Estimated by a model fitted to DFT

{"formula": "ThCl4 (001) [I41/amd] with a LaGa2 (10-12) [P6/mmm] overlayer", "xc": "surrogate r²SCAN+rVV10", "remark": "this method failed a lab check: work of separation", "work of separation [J/m²]": 0.99}
{"formula": "GaPO4 (01−12)–In (101) interface", "xc": "surrogate r²SCAN+rVV10", "remark": "this method failed a lab check: a work of adhesion's change between two substrates", "work of separation [J/m²]": 0.31}
{"formula": "GaP (110) [F-43m] with a FeP2 (101) [Pnnm] overlayer", "xc": "surrogate r²SCAN+rVV10", "work of separation [J/m²]": 1.48}
{"formula": "P42/mnm Ti2N(110) on I-42d CuBSe2(101)", "xc": "surrogate r²SCAN+rVV10", "remark": "this method failed a lab check: work of separation", "work of separation [J/m²]": 3.07}
{"formula": "MoO2 (10-1) [P21/c] with a HoAs (100) [Fm-3m] overlayer", "xc": "surrogate r²SCAN+rVV10", "work of separation [J/m²]": 1.29}
{"formula": "Im-3m Mo(111) on Pnma Ni3B(010)", "xc": "surrogate r²SCAN+rVV10", "work of separation [J/m²]": 5.26}
{"formula": "PdAs2 (111) [Pa-3] with a PtGe2 (110) [Pnnm] overlayer", "xc": "surrogate r²SCAN+rVV10", "work of separation [J/m²]": 1.82}
{"formula": "Mo2N (100) [I41/amd] with a Ni2In3 (10-10) [P-3m1] overlayer", "xc": "surrogate r²SCAN+rVV10", "work of separation [J/m²]": 2.64}
{"formula": "IrO2 (100)–Cu3Au (111) interface", "xc": "surrogate r²SCAN+rVV10", "remark": "this method has passed no lab check, and failed one on pairs that react", "work of separation [J/m²]": 2.28}
{"formula": "Ia-3 Pr2O3(110) on F-43m SiGe(110)", "xc": "surrogate r²SCAN+rVV10", "work of separation [J/m²]": 1.83}
{"formula": "Pm-3m NbO(110) on P42/mnm TaO2(100)", "xc": "surrogate r²SCAN+rVV10", "work of separation [J/m²]": 1.4}
{"formula": "NbP (001) [I41md] with a Pd2Si (10-10) [P-62m] overlayer", "xc": "surrogate r²SCAN+rVV10", "work of separation [J/m²]": 4.38}